Machine-learning estimates, not calculations

Within ML-estimated HSE06, a complex of silver substituting for silicon and a lithium atom at an interstitial site in low quartz (SiO2) is found to have a binding energy of the 0 complex of 2.01 eV.
Within estimated HSE06, substitutional indium on the aluminum sublattice paired with antimony at an aluminum site in alpha-Al2O3 is found to have a binding energy of the -4 complex of -0.07 eV.
Within ML-HSE06, Sc on B's site next to Y on B's site in BN (space group F-43m) is found to have a complex binding energy with E_F at the conduction band's bottom of 0.1 eV.
A complex of Bi on the C sublattice and an interstitial H atom at nearest-neighbour separation in 3C-SiC was studied in ML-predicted HSE06, where its neutral-state association energy equals 1.91 eV.
The 1NN complex of the Ga vacancy with Li at a site normally held by Ga in wurtzite GaN was studied in surrogate HSE06, where its binding energy (attraction positive) for Li_Ga(-1) + v_Ga(+1) → Li_Ga–v_Ga(0) equals 1.72 eV.
Within estimated HSE06, the Sr_Zr-Zn_Zr complex in monoclinic ZrO2 is found to have a pair binding energy for a Fermi level at mid-gap of -0.39 eV.